Surrogate-model predictions

compound, symmetry, case, method, remark, result
polar orthorhombic HfO2, -, +2 state of Se(O) diffusing via V(O), ML-predicted r2SCAN, -, diffusion barrier 1.89 eV
rutile TiO2, -, 1NN complex of one Ga atom in place of a host O atom with a single Mn interstitial, ML-HSE06, shallow levels aren't counted, position of the +7/+5 level above the VBM 1.57 eV
α-quartz SiO2, P3221, "Ca_Si substitution next to an extra, interstitial K atom", ML-estimated HSE06, shallow levels aren't counted, transition level below conduction band (+1/0) 5.85 eV
zinc-blende SiGe, F-43m, "complex of tin on the germanium site and a copper interstitial, an ordered alloy", ML-predicted HSE06, -, neutral complex dissociation energy 0.11 eV
"Hf0.5Zr0.5O2 in hafnia's polar orthorhombic form, with Hf and Zr in alternate (001) planes", -, Ga(i) carrying total charge -1, ML-r2SCAN, -, migration barrier 1.15 eV
4H-SiC, -, C replacing a Si atom next to a Cu_Si substitution, ML-HSE06, shallow levels aren't counted, ε(0/-1) − E_V 0.66 eV
rutile GeO2, -, Li on Ge's site next to P on Ge's site, ML-HSE06, shallow levels aren't counted, thermodynamic charge transition level (-1/-2) from the valence band 1.52 eV
germanium, -, As on Ge's site next to interstitial Na, ML-HSE06, -, neutral binding energy 0.11 eV
tetragonal ZrO2, -, Se_O + V_O complex with charge +2, ML-HSE06, -, long-range migration barrier 1.89 eV
zinc-blende GaAs, F-43m, 1NN complex of As at an interstitial site with Te substituting for As, ML-HSE06, shallow levels aren't counted, location of ε(+2/+1) above the valence band edge 0.33 eV
diamond cubic Si, Fd-3m, Ti replacing a Si atom next to a Mn interstitial, ML-predicted HSE06, -, pair binding energy for a Fermi level at the valence band's top 0.46 eV
zincite (ZnO), -, Cu substituting for Zn as a nearest neighbour of one N atom in an interstitial position, ML-estimated HSE06, shallow levels aren't counted, thermodynamic +1/0 level above the valence band 1.11 eV
α-Al2O3, -, nearest-neighbor pair of a zinc atom occupying an aluminum site and lithium at an aluminum site, estimated HSE06, shallow levels aren't counted, 0/-1 ionization level above the VBM 1.17 eV
cubic In2O3, -, one Cl atom in an interstitial position next to the Mn-on-In substitution, surrogate HSE06, -, reaction energy gain for Mn_In(0) + Cl_i(+1) → Mn_In–Cl_i(+1) 0.47 eV
GaN, P63mc, "interstitial W atom [0], wurtzite", ML-estimated r2SCAN, -, migration barrier 1.71 eV
cubic BN, -, Cu on B's site next to a vacancy of B, ML-estimated HSE06, shallow levels aren't counted, transition level for -3/-4 relative to the VBM 4.27 eV
zinc-blende CdTe, -, W_Cd bound to a nearest-neighbour Cd vacancy in the 0 charge state, estimated HSE06, -, hopping barrier for long-range diffusion 1.82 eV
zinc-blende GaP, -, interstitial Au in charge state +1, ML-HSE06, -, kinetic barrier to long-range diffusion 0.54 eV